Surrogate-model predictions

According to surrogate HSE06, Al on Hf's site next to a vacancy of Hf in HfZrO4 (Pc) (an ordered alloy) has a complex binding energy, Al_Hf(-1) + v_Hf(-2) → Al_Hf–v_Hf(-3) of 0.65 eV.

At the estimated hybrid DFT (HSE06) level, Ag on C's site next to vanadium (V, which isn't a vacancy) on Si's site in 4H-SiC (P63mc) shows a binding energy of the complex ($\mathrm{Ag_{C}}^{×}$ + $\mathrm{vanadium_{Si}}^{×}$ -> ($\mathrm{Ag_{C}}$-$\mathrm{vanadium_{Si}}$)$^{×}$, energy released on pairing) of 1.9 eV.

At the ML-estimated HSE06 level, the Mg_Zn-C_i pair in zinc-blende ZnSe shows a binding energy (Fermi level at the valence band's top) of 0.27 eV.

At the estimated HSE06 level, the B_Ge-Fe_i complex in diamond-cubic Ge shows a fixed-charge binding energy for B_Ge(-1) + Fe_i(+1) → B_Ge–Fe_i(0) of 0.47 eV.

According to estimated HSE06, Te in place of one O atom beside La in place of one Hf atom in HfO2 (Pca21) has an association energy for La_Hf(-1) + Te_O(0) → La_Hf–Te_O(-1) of 0.42 eV.

At the ML-HSE06 level, the C_P-La_In complex in zinc-blende InP (F-43m) shows a binding energy (positive if they attract) (Fermi level at the valence band's top) of 0.28 eV.

At the ML-estimated HSE06 level, an interstitial vanadium atom next to C replacing As in gallium(III) arsenide (GaAs) shows a binding energy Eb (positive means attraction) for neutral defects of 1.7 eV.

At the ML-estimated HSE06 level, a Ga atom at an interstitial site beside a Ga atom at an interstitial site in wurtzite GaN shows a fixed-charge binding energy for Ga_i(+1) + Ga_i(+1) + e⁻ → Ga_i–Ga_i(+1) of 1 eV.

At the ML-predicted HSE06 level, a nearest-neighbor pair of selenium replacing an oxygen atom and carbon in place of one oxygen atom in α-Al2O3 shows a binding energy evaluated at the conduction band's bottom of 0.75 eV.

At the ML-predicted HSE06 level, a complex of Ag replacing a Si atom and a P_Si substitution in α-quartz SiO2 (P3221) shows a neutral complex dissociation energy of 6.36 eV.

According to ML-HSE06, F substituting for O paired with Mg substituting for Ge in rutile GeO2 (P42/mnm) has a binding energy for E_F pinned at mid-gap of 1.43 eV.

At the ML-predicted HSE06 level, the complex formed by a substitutional C impurity and the vanadium interstitial in silicon (Si) shows a complex binding energy (neutral pair from neutral constituents, positive means attraction) of 0.26 eV.

At the ML-HSE06 level, the nearest-neighbour pair of Fe occupying one Si site and the H_i defect in β-Si3N4 (P63/m) shows an association energy for Fe_Si(-1) + H_i(+1) → Fe_Si–H_i(0) of 1.09 eV.

At the estimated HSE06 level, a complex of an As_In substitution and S at an O site in c-In2O3 shows a binding energy of the +4 complex of -0.42 eV.

According to ML-hybrid DFT (HSE06), Sc on the Al site complexed with a vanadium interstitial defect in wurtzite aluminum nitride (P6_3mc, No. 186) has a complex binding energy (neutral defects, positive if bound) of 0.64 eV.

At the surrogate HSE06 level, Ga at a site normally held by Si adjacent to C on the O sublattice in hafnon, HfSiO4 shows a binding energy, neutral complex from neutral partners of 3.21 eV.